formula, space group, method, result
HfZr2CoIn2Al3, Amm2, ML-r2SCAN, minimum Drude plasma frequency over polarization directions 2.13 eV
Sn3(TeO3)2Cl2, C2/m, ML-r2SCAN+rVV10 shifted to the HSE06 gap, direct-transition absorption coefficient α(589 nm) 0.0 per μm